| crystal | method | remark | electron Schottky barrier [eV] |
|---|---|---|---|
| WS₂ monolayer/Td-MoTe₂ | ML-r2SCAN+rVV10 with HSE06 band edges | this method failed a lab check | 0.95 |